# Properties predicted by machine learning for real and hypothetical materials (not first-principles results)

With ML-r2SCAN, we obtain for YZn in contact with AlGaSb$_2$ (110) an interface energy per unit area of -0.65 J m-2.
With ML-r2SCAN, we obtain for YIr in contact with N-terminated diamond (001) an interface energy per unit area of 1.60 J m-2.